Estimated by a model fitted to DFT

4H-SiC, extra, interstitial copper atom beside substitutional aluminum on the carbon sublattice | ML-estimated HSE06 | binding energy in the neutral charge state 2.5 eV
HfZrO4 (space group Pc), vacancy on the Zr site beside a Be atom occupying a Hf site, an ordered alloy | estimated HSE06 (remark: shallow levels aren't counted) | thermodynamic -1/-2 level above the valence band 1.65 eV
rutile GeO2, complex of As replacing a Ge atom and Ca at a Ge site | estimated HSE06 | binding energy for E_F pinned at mid-gap 1.09 eV
β-Si3N4, first-neighbour pair formed by Ge occupying one Si site and a single Mn interstitial | ML-predicted HSE06 | binding energy (positive if they attract) (Ge_Si(0) + Mn_i(+1) → Ge_Si–Mn_i(+1)) 0.29 eV
hafnon, HfSiO4, Re at a site normally held by Hf adjacent to a single Re atom replacing Hf | ML-estimated HSE06 | pair binding energy (Re_Hf(0) + Re_Hf(+1) → Re_Hf–Re_Hf(+1)) 0.46 eV
bulk 2H-WS2, N_S-Fe_i pair | ML-HSE06 | charge-neutral pair binding energy 1.93 eV
crystalline InGaZnO4, with Ga and Zn ordered in rows, single Na interstitial adjacent to Ge at a site normally held by Zn | ML-estimated HSE06 (remark: shallow levels aren't counted) | ε(+3/+1) − E_V 2.94 eV
Si, Ru_Si + V_Si complex in charge state +2, diamond-cubic | ML-estimated HSE06 | long-range migration barrier 1.82 eV